Surrogate-model predictions

We ran ML-r²SCAN+rVV10 on Im-3m W(111) deposited on P21/m HfSe3(001) (remark: this method failed a lab check: work of separation) and found that its work of separation is 2.58 J/m². When P63/m Nb3Se4(11-20) on P63/mmc Re(10-10) is calculated with ML-r²SCAN+rVV10, the work of separation is 2.06 J/m². When P63/mmc Tb(10-10) on P63/mmc SrIn2P2(0001) is calculated with ML-r²SCAN+rVV10 (remark: this method failed a lab check: work of separation), the work of separation is 2.22 J/m². We ran ML-r²SCAN+rVV10 on the CoSi2(110) (fluorite structure)–Sr(111) interface (remark: this method has passed no lab check, and failed one on pairs that react) and found that its work of separation is 2.11 J/m². We ran ML-r²SCAN+rVV10 on Fm-3m Pd(100) deposited on I-42d SiO2(001) (remark: this method failed a lab check: work of separation) and found that its work of separation is 1.69 J/m². We ran ML-r²SCAN+rVV10 on Pm-3m TmIn3(100) deposited on P63/mmc AuSn(10-11) and found that its work of separation is 1.98 J/m². We ran ML-r²SCAN+rVV10 on P63/mmc NbSe2(0001) deposited on Pm-3m BaZrO3(100) (remark: this method failed a lab check: work of separation) and found that its work of separation is 0.57 J/m². We ran ML-r²SCAN+rVV10 on R-3m B13C2(01-12) on Fdd2 Ba3P4(110) (remark: this method failed a lab check: work of separation) and found that its work of separation is 1.47 J/m². We ran ML-r²SCAN+rVV10 on CuPd(110) on BaO-ended BaSnO3(001) (cubic perovskite structure) (remark: this method failed a lab check: a work of adhesion's change between two substrates) and found that its work of separation is 0.9 J/m². We ran ML-r²SCAN+rVV10 on the C(110) (diamond structure)–Pd(111) interface (remark: this method failed its lab check) and found that its work of separation is 4.06 J/m². We ran ML-r²SCAN+rVV10 on Fm-3m Cu(100) on P63/mmc WB2(0001) and found that its work of separation is 4.51 J/m². When Pm-3m VIr3(110) deposited on Cmc21 SrBi2Ta2O9(100) is calculated with ML-r²SCAN+rVV10 (remark: this method failed a lab check: work of separation), the work of separation is 2.74 J/m². When Fm-3m Ca(110) on P42/mnm IrO2(110) is calculated with ML-r²SCAN+rVV10, the work of separation is 4.52 J/m². When P4/mmm CoPt(001) on Pbcn Mo2C(101) is calculated with ML-r²SCAN+rVV10, the work of separation is 4.44 J/m². When Pm-3m TbHg(100) deposited on Fd-3m ZnAl2S4(100) is calculated with ML-r²SCAN+rVV10 (remark: this method failed a lab check: work of separation), the work of separation is 3 J/m². When I4/mcm Hf2Si(211) deposited on Pmmn Cu3Ge(001) is calculated with ML-r²SCAN+rVV10, the work of separation is 3.26 J/m². We ran ML-r²SCAN+rVV10 on the Ni2Si(100) (Co2Si structure)–La(111) interface (remark: this method has passed no lab check, and failed one on pairs that react) and found that its work of separation is 3.19 J/m². When Pnnm CuSe2(010) on Pcca BiGaO3(001) is calculated with ML-r²SCAN+rVV10 (remark: this method failed a lab check: work of separation), the work of separation is 0.53 J/m². We ran ML-r²SCAN+rVV10 on P4/mmm PdHg(101) on Cmcm TaB(010) and found that its work of separation is 3.61 J/m². We ran ML-r²SCAN+rVV10 on the CaZrO3(001) (orthorhombic perovskite structure)–Bi(0001) interface (remark: this method failed a lab check: a work of adhesion's change between two substrates) and found that its work of separation is 0.37 J/m². We ran ML-r²SCAN+rVV10 on Pa-3 RuTe2(110) deposited on P42/mnm NiF2(110) and found that its work of separation is 0.62 J/m². We ran ML-r²SCAN+rVV10 on the Sr2TiO4(001) (K2NiF4 structure)–Pt3Sn(111) interface (remark: this method failed a lab check: a work of adhesion's change between two substrates) and found that its work of separation is 1.04 J/m². We ran ML-r²SCAN+rVV10 on Pm-3m YPt3(111) deposited on R-3 CaPtF6(01-12) (remark: this method failed a lab check: work of separation) and found that its work of separation is 1.24 J/m². We ran ML-r²SCAN+rVV10 on C2/m Sc2Si2O7(010) deposited on I-42d CuPN2(110) and found that its work of separation is 1.11 J/m². We ran ML-r²SCAN+rVV10 on Pm-3m LaPd3(100) deposited on Fm-3m Rh(111) and found that its work of separation is 3.64 J/m². We ran ML-r²SCAN+rVV10 on P6/mmm LaCu2(0001) deposited on Fm-3m CoSi2(111) and found that its work of separation is 2.98 J/m². When Pm-3n Mo3Ga(100) deposited on P4/mmm CoPt(001) is calculated with ML-r²SCAN+rVV10, the work of separation is 4.52 J/m². When Pm-3m TbHg(100) deposited on Fm-3m Be2C(111) is calculated with ML-r²SCAN+rVV10 (remark: this method failed a lab check: work of separation), the work of separation is 1.68 J/m². We ran ML-r²SCAN+rVV10 on Fddd TiGe2(010) deposited on P6/mmm ScB2(0001) and found that its work of separation is 3.33 J/m². When P-3m1 PtTe2(0001) on Pm-3m CoGa(110) is calculated with ML-r²SCAN+rVV10, the work of separation is 1.12 J/m². When Pm-3m Fe4N(100) on I41/amd Mo2N(001) is calculated with ML-r²SCAN+rVV10, the work of separation is 4.15 J/m². We ran ML-r²SCAN+rVV10 on R-3m NaInSe2(11-20) deposited on Fm-3m RbBr(100) and found that its work of separation is 0.32 J/m².